Estimates, from a fitted model

For each compound: ML-estimated thermal conductivity [W/mK]; ML-estimated bulk modulus [GPa]; ML-estimated Young's modulus [GPa]; ML-estimated volume per atom [Å³/atom]; ML-estimated T_m [K]
KYTe2: 2.20, 29.7, 45.9, 35.0, 1583
FHoO4Se: 2.62, 71, 84, 14.46, 1220
MgSnP2: 7.8, 63, 74, 24.7, 1190
ordered Zn2Sn0.75Si0.25 (Fm-3m, No. 225): 25.9, 61, 75, 19.73, 691
GeS2Se2Sr2: 1.08, 37.0, 49.2, 26.8, 1357
In0.7Ga0.3P: 15.7, 73, 97, 23.8, 1302
Mo5Ga2Sb6: 3.94, 91, 133, 21.1, 1293
AgTbTe6Ti2: 0.56, 43.3, 55, 27.3, 1269